Estimates for ideal, clean interfaces

Crystal, Method, Interfacial work of separation [J m-2]
P6₃/mmc Lu(0001)/Pa3̄ PdSb₂(111) junction, ML-predicted r2SCAN+rVV10, 3.44